Machine-learning estimates, not calculations

Crystal  Theory  Remark  Work of separation [J/m²]
P42/mnm MgF2(100) on P-4m2 InGaSb2(100) [zincblende (110)]  estimated r²SCAN+rVV10  -  0.2
rhombohedral CuRhO2 (10-14)/rhombohedral AgScO2 (01-12) stack  estimated r²SCAN+rVV10  -  2.3
Pm-3m PrHg(111) on I4/m Ti5Se4(100)  estimated r²SCAN+rVV10  -  1.4
Fd-3m PrPt2(100) on R-3m NaN3(01-12)  estimated r²SCAN+rVV10  this method failed a lab check: work of separation  1
P-421c Pd4S(001) on Fm-3m NaI(100)  estimated r²SCAN+rVV10  this method failed a lab check: work of separation  0.9
fcc Pt (100)/orthorhombic FeAl3Si2 (001) stack  estimated r²SCAN+rVV10  -  5.5
Pnma PtSi(011) on P6/mmm NbAu2(10-10)  estimated r²SCAN+rVV10  -  3.3
Cu3Au (111)/NbN (001) stack  estimated r²SCAN+rVV10  this method has passed no lab check, and failed one on pairs that react  1.9
tetragonal FePt (101)/rhombohedral BaTiF6 (11-20) stack  estimated r²SCAN+rVV10  this method failed a lab check: work of separation  0.5
R-3m PtCoO2(01-12) on P63/mmc Ti3SiC2(0001)  estimated r²SCAN+rVV10  -  4.9
tetragonal Ba2HfS4 (110)/tetragonal Sr4P2O (110) stack  estimated r²SCAN+rVV10  -  0.9
B20 PdGa (100)/CsCl-type NdCd (110) stack  estimated r²SCAN+rVV10  -  2.3
rhombohedral KLaTe2 (0001)/trigonal MgO2H2 (0001) stack  estimated r²SCAN+rVV10  -  0.4
orthorhombic CrB (010)/tetragonal TiAl (001) stack  estimated r²SCAN+rVV10  -  6.8
P63/mmc Cr2AlC(0001) on Fd-3m LaNi2(111)  estimated r²SCAN+rVV10  -  3
cubic CoSi2 (111)/monoclinic Sc2Si2O7 (110) stack  estimated r²SCAN+rVV10  this method failed a lab check: work of separation  0.9